Output of a DFT surrogate for materials that may not exist:

- Cmcm ScGe(001) on P42/mnm ZnSb2O6(100): ML-r2SCAN+rVV10 with HSE06 band edges (remark: this method failed a lab check) Ec − EF at the interface -0.60 eV
- Ho (0001)/KN3 (001): ML-r2SCAN+rVV10 with HSE06 band edges (remark: this method failed a lab check; 4f levels left out) Ec − EF at the interface 2.00 eV
- I4/mmm La2BiO2(101) on F-43m GaSb(100): ML-r2SCAN+rVV10 with HSE06 band edges (remark: this method failed a lab check) Ec − EF at the interface 0.62 eV
- TiC (100)/LiH (100), lattice match 2: ML-r2SCAN+rVV10 with HSE06 band edges (remark: this method failed a lab check) Ec − EF at the interface 2.08 eV